# Properties predicted by machine learning for possibly hypothetical materials (not simulated directly)

[ML-DFT-r2SCAN] AgZr3 [No. 221]: ΔHf = 0.02 eV/atom
[ML-revTPSS] lithium monosilicide [No. 88]: ΔHf = -0.20 eV/atom
[ML-DFT-r2SCAN] V5SnSb [No. 12]: ΔHf = -0.16 eV/atom
[ML-DFT-r2SCAN] Sc12ZnIn2N12 [I4/mmm]: ΔHf = -1.82 eV/atom
[ML-r²SCAN+rVV10] Cs2Rb4Mn9Te12 [No. 4]: ΔHf = -0.88 eV/atom
[ML-DFT-r2SCAN] Sc2Ge5Ir4PtRh8 [No. 164]: ΔHf = -0.58 eV/atom
[ML-DFT-r2SCAN] KCaY2Nb4O6F13 [No. 59]: ΔHf = -3.49 eV/atom
[ML-r²SCAN+rVV10] Li11TiSb5 [No. 8]: ΔHf = -0.67 eV/atom
[ML-DFT-r2SCAN] ZrNiB [No. 47]: ΔHf = -0.66 eV/atom
[ML-rev-vdW-DF2] titanium(IV) telluride [No. 164]: ΔHf = -0.71 eV/atom
[ML-r²SCAN+rVV10] NaAcTeSe [No. 100]: ΔHf = -1.82 eV/atom
[ML-DFT-r2SCAN] Co3Al2 [No. 127]: ΔHf = -0.30 eV/atom